Rough figures, taken from calculations and perturbed at random

compound  symmetry  system  method  remark  result
bixbyite Y2O3  -  N-Hf pair (N_O–Hf_Y)  approximate DFT-HSE06  Hf_Y–N_O(+5) may not be converged  binding energy for (Hf_Y-N_O)⁵⁺ formed from Hf_Y⁺ + N_O⁴⁺ (positive = bound) -0.57 eV
w-AlN  -  H-Hf pair (H_i–Hf_Al)  approximate DFT-HSE06  -  binding energy for neutral defects (positive = bound) 4.05 eV
alpha-GaN  -  N-Al pair (N_i–Al_Ga)  approximate DFT-HSE06  -  binding energy for Fermi energy at mid-gap (positive = bound) 0.21 eV
monoclinic HfO2  P21/c  H-Nb pair (H_i–Nb_Hf)  approximate DFT-HSE06  -  binding energy for (Nb_Hf-H_i)²⁺ formed from Nb_Hf⁺ + H_i⁺ (positive = bound) -0.23 eV